crystal, space group, case, theory, result
AlSiInS, P3m1, at 300 K, ML-r²SCAN+rVV10, κL (isotopically pure) 16.0 W/m-K
MgPo, F-43m, -, ML-r²SCAN+rVV10, "average lattice thermal conductivity κL at 300 K without isotope scattering (Boltzmann transport equation, r2SCAN) 8.2 W/m-K"
Be3Zn4Cd5Te6S6, Pna2_1, -, ML-r²SCAN+rVV10, "average lattice thermal conductivity κL at 300 K without isotope scattering (Boltzmann transport equation, r2SCAN) 4.1 W/m-K"
RaGa3HgO6, I-4, at 300 K, ML-r²SCAN, κL (isotopically pure) 1.15 W/m-K
BaCaSe4O10, I-42m, at 300 K, ML-r²SCAN, κL (isotopically pure) 0.83 W/m-K
BiY2TaO8, P1, at 300 K, ML-r²SCAN, κL (isotopically pure) 3.5 W/m-K
Li4Tm2Am2BeRh2O12, P1, -, ML-r²SCAN, "average lattice thermal conductivity κL at 300 K without isotope scattering (Boltzmann transport equation, r2SCAN) 3.15 W/m-K"
MgCd2As2, P-3m1, -, ML-r²SCAN, "average lattice thermal conductivity κL at 300 K without isotope scattering (Boltzmann transport equation, r2SCAN) 1.11 W/m-K"
In7Se10, R32, -, ML-r²SCAN, "average lattice thermal conductivity κL at 300 K without isotope scattering (Boltzmann transport equation, r2SCAN) 0.87 W/m-K"
Bi2ZnMnO6, P4mm, at 300 K, ML-r²SCAN+U, κL (isotopically pure) 3.8 W/m-K
Mg6Si3GeO2, P21, at 300 K, ML-r²SCAN, κL (isotopically pure) 2.20 W/m-K
AgInGa4Te8, C2, at 300 K, ML-r²SCAN+rVV10, κL (isotopically pure) 2.39 W/m-K
Mg2OSe, Pmmn, -, ML-r²SCAN, "average lattice thermal conductivity κL at 300 K without isotope scattering (Boltzmann transport equation, r2SCAN) 7.6 W/m-K"
Sc2Se2O, R-3m, temperature: 300, ML-r²SCAN+rVV10, "average lattice thermal conductivity κL at 300 K without isotope scattering (Boltzmann transport equation, r2SCAN) 8.0 W/m-K"
CaMoSe4, I41/a, -, ML-r²SCAN, "average lattice thermal conductivity κL at 300 K without isotope scattering (Boltzmann transport equation, r2SCAN) 1.03 W/m-K"
Sc4ZnCd3S10, R3m, -, ML-r²SCAN, "average lattice thermal conductivity κL at 300 K without isotope scattering (Boltzmann transport equation, r2SCAN) 4.5 W/m-K"
MgCd3S4, P-43m, at T = 300 K, ML-r²SCAN, κL (isotopically pure) 9.0 W/m-K
DyAlWO6, Pna2_1, at T = 300 K, ML-r²SCAN, κL (isotopically pure) 7.1 W/m-K
Hf2ON2, Ibca, at T = 300 K, ML-r²SCAN, κL (isotopically pure) 16.7 W/m-K
Ba2SnGeS2, P3m1, -, ML-r²SCAN, "average lattice thermal conductivity κL at 300 K without isotope scattering (Boltzmann transport equation, r2SCAN) 2.43 W/m-K"
RbNa2Lu2ScS6, P2_1/c, at T = 300 K, ML-r²SCAN, κL (isotopically pure) 2.41 W/m-K
La3BS6, Cmc2_1, -, ML-r²SCAN+rVV10, "average lattice thermal conductivity κL at 300 K without isotope scattering (Boltzmann transport equation, r2SCAN) 2.55 W/m-K"
La3CuS5, P6_3cm, -, ML-r²SCAN, "average lattice thermal conductivity κL at 300 K without isotope scattering (Boltzmann transport equation, r2SCAN) 1.28 W/m-K"
sodium carbide (Na2C2), Immm, -, ML-r²SCAN, "average lattice thermal conductivity κL at 300 K without isotope scattering (Boltzmann transport equation, r2SCAN) 4.4 W/m-K"
CuScSe2, P3m1, at T = 300 K, ML-r²SCAN, κL (isotopically pure) 3.5 W/m-K
NdTbGaAlO6, P-1, at T = 300 K, ML-r²SCAN, κL (isotopically pure) 6.1 W/m-K
Ba4PtS3, Pm-3m, at T = 300 K, ML-r²SCAN, κL (isotopically pure) 3.7 W/m-K
TlCu3S2, P-3m1, -, ML-r²SCAN, "average lattice thermal conductivity κL at 300 K without isotope scattering (Boltzmann transport equation, r2SCAN) 0.71 W/m-K"
Sc4Hf4Ge7Se21, P3, at T = 300 K, ML-r²SCAN, κL (isotopically pure) 1.87 W/m-K
Ba4Po5Te5Pb6, C2/m, temperature: 300, ML-r²SCAN+rVV10, "average lattice thermal conductivity κL at 300 K without isotope scattering (Boltzmann transport equation, r2SCAN) 0.58 W/m-K"
CaSrGe2Te6, C2/c, at 300 K, ML-r²SCAN, κL (isotopically pure) 0.59 W/m-K
Ca3O2S, Cc, -, ML-r²SCAN, "average lattice thermal conductivity κL at 300 K without isotope scattering (Boltzmann transport equation, r2SCAN) 5.3 W/m-K"